Approximate values from a learned model for real and hypothetical materials:

## AuZn (110) [Pm-3m]/cuprous oxide (110) [Pn-3m]
ML-r²SCAN+rVV10 results
interfacial dipole: 0.67 eV